Estimated by a model fitted to DFT

1. Pm-3m Ni3Si(111) on P42/mnm MoO2(100): ML-predicted r2SCAN+rVV10 work of separation 1.28 J/m2
2. P6/mmm NbB2(10-11) on P42/mnm TiO2(110): ML-predicted r2SCAN+rVV10 (remark: this method failed a lab check: work of separation) work of separation 1.05 J/m2
3. ZnSb (100) with a SrPd2 (100) overlayer: ML-predicted r2SCAN+rVV10 (remark: this method failed a lab check: work of separation) work of separation 1.93 J/m2
4. Ba2ZnBi2 (110) with a BeO (10-10) overlayer: ML-predicted r2SCAN+rVV10 work of separation 0.55 J/m2
5. RbAlF4 (100) with a Sc2Si2O7 (110) overlayer: ML-predicted r2SCAN+rVV10 work of separation 0.84 J/m2
6. TaMoN (001) with a NbAs (101) overlayer: ML-predicted r2SCAN+rVV10 work of separation 1.48 J/m2
7. Na (110) coating on YB6 (111): ML-predicted r2SCAN+rVV10 (remark: this method has passed no lab check, and failed one on pairs that react) work of separation 0.86 J/m2
8. NiPS3 (001) with a Pt (100) overlayer: ML-predicted r2SCAN+rVV10 (remark: this method failed a lab check: work of separation) work of separation 1.21 J/m2